Ba₂LaCu₂NbO₈ (I4/mcm) was studied in ML-r²SCAN shifted to the HSE06 gap, where its ordinary refractive index at 589 nm equals 2.57.